Task: estimate the ML-r2SCAN meta-GGA result for AlMgCu2 (P4/mmm, no. 123).
Answer: hydrostatic bulk modulus 99 GPa

Q: What does ML-r2SCAN meta-GGA give for NbRuPtCu (Pmmm, no. 47)?
A: The hydrostatic bulk modulus is 247 GPa.

Q: What does ML-r2SCAN meta-GGA give for Ti3NiP4 (Pm)?
A: The hydrostatic bulk modulus is 143 GPa.

Task: estimate the ML-r2SCAN meta-GGA result for Tb4Se2SbS (P-6m2, no. 187).
Answer: hydrostatic bulk modulus 81 GPa

Q: What does ML-r2SCAN meta-GGA give for V6Ga2C (P-62m)?
A: The hydrostatic bulk modulus is 173 GPa.

Task: estimate the ML-r2SCAN meta-GGA result for RhAl6 (Cmcm, no. 63).
Answer: hydrostatic bulk modulus 112 GPa

Q: What does ML-r2SCAN meta-GGA give for Mg2SbP3 (Cmc21)?
A: The hydrostatic bulk modulus is 58 GPa.

Task: estimate the ML-r2SCAN meta-GGA result for ZrScPd2Al (Imm2, no. 44).
Answer: hydrostatic bulk modulus 127 GPa

Task: estimate the ML-r2SCAN meta-GGA result for SrTeSe4 (I41/a).
Answer: hydrostatic bulk modulus 36 GPa

Task: estimate the ML-r2SCAN meta-GGA result for K3Ag4Ru4 (Immm).
Answer: hydrostatic bulk modulus 43 GPa

Task: estimate the ML-r2SCAN meta-GGA result for CaZrRh2As2 (P6_3/mmc, no. 194).
Answer: hydrostatic bulk modulus 108 GPa

Q: What does ML-r2SCAN meta-GGA give for Zr3Ta2Mn4 (P-3m1, no. 164)?
A: The hydrostatic bulk modulus is 100 GPa.

Task: estimate the ML-r2SCAN meta-GGA result for Nb3CuY3Si2 (P-62m, no. 189).
Answer: hydrostatic bulk modulus 109 GPa

Q: What does ML-r²SCAN+rVV10 give for Sr5OTe4 (I4)?
A: The hydrostatic bulk modulus is 38 GPa.

Q: What does ML-r2SCAN meta-GGA give for Ag2CdSiSe2S2 (Fmm2, no. 42)?
A: The hydrostatic bulk modulus is 57 GPa.

Task: estimate the ML-r2SCAN meta-GGA result for Mn3Ga2Sn4Au3 (R3m, no. 160).
Answer: hydrostatic bulk modulus 74 GPa